Learned estimates of DFT results for real and hypothetical materials.

Task: estimate the ML-r2SCAN with HSE06's shift result for amorphous As35Ge23Ta42 (remark: a learned potential made the glass; this method failed a lab check).
Answer: predicted Tauc bandgap E_g 2.1 eV

Task: estimate the ML-r2SCAN with HSE06's shift result for Bi9As11Se62Te18 glass (remark: a learned potential made the glass; this method failed a lab check).
Answer: predicted Tauc bandgap E_g 1.1 eV

Task: estimate the ML-r2SCAN with HSE06's shift result for Si0.72Al0.28O0.368N0.995 glass (remark: a learned potential made the glass; this method failed a lab check).
Answer: predicted Tauc bandgap E_g 4.8 eV

Task: estimate the ML-r2SCAN with HSE06's shift result for Al0.56Si0.31Hf0.13O1.23N0.327 glass (remark: a learned potential made the glass; this method failed a lab check).
Answer: predicted Tauc bandgap E_g 4.9 eV